# Estimates from a network trained on simulations for materials that may not exist (not simulated directly)

We ran ML-DFT-r2SCAN on the (0 1 0) LaLu3Ta12O36 surface (Cm, #8) and found that its IP is 6.97 eV.